Estimated by a model fitted to DFT

Formula & Symmetry & System & Functional & Equilibrium binding energy at mid-gap [eV] \\
\hline
ZrSiO4 & I41/amd & Ga at a site normally held by Zr adjacent to Zn substituting for Si & surrogate HSE06 & -0.44 \\